Q: What does ML-r²SCAN give for SiGe (100) contacted by Ru$_{2}$P?
A: The interface energy is 0.4 J/m².

Q: What does ML-r²SCAN give for Cr on CdTe(001)?
A: The interface energy is 1.8 J/m².

Task: estimate the ML-r²SCAN result for β-Ga$_{2}$O$_{3}$ (100) contacted by TaSi$_{2}$.
Answer: interface energy 1.1 J/m²

Q: What does ML-r²SCAN give for β-Ga$_{2}$O$_{3}$ (010) contacted by NiGe?
A: The interface energy is 1.7 J/m².

Q: What does ML-r²SCAN give for O-terminated diamond (100) contacted by ErSi?
A: The interface energy is -4.4 J/m².

Task: estimate the ML-r²SCAN result for ZnO (000$\bar{1}$) contacted by α-FeSi$_{2}$.
Answer: interface energy -2.1 J/m²

Task: estimate the ML-r²SCAN result for ZnSe (110) contacted by Co$_{2}$Si.
Answer: interface energy 1.8 J/m²

Task: estimate the ML-r²SCAN result for BP (001) contacted by LaSi.
Answer: interface energy 0.2 J/m²

Q: What does ML-r²SCAN give for α-FeSi2 on AlP(001)?
A: The interface energy is 1.7 J/m².

Task: estimate the ML-r²SCAN result for InAs (110) contacted by IrSn.
Answer: interface energy 0.7 J/m²

Task: estimate the ML-r²SCAN result for Nb on β-Ga2O3(001).
Answer: interface energy -1.2 J/m²

Q: What does ML-r²SCAN give for PdSn on Ga2AsSb(110)?
A: The interface energy is 0.6 J/m².

Q: What does ML-r²SCAN give for InP (100) contacted by Y$_{3}$Si$_{5}$?
A: The interface energy is -0.1 J/m².

Q: What does ML-r²SCAN give for AlN (0001) contacted by Pd$_{3}$P?
A: The interface energy is 1.9 J/m².

Q: What does ML-r²SCAN give for BAs (001) contacted by Ru$_{2}$B$_{3}$?
A: The interface energy is 1.5 J/m².

Task: estimate the ML-r²SCAN result for Mg2Au on Ga2AsP(001).
Answer: interface energy 0.6 J/m²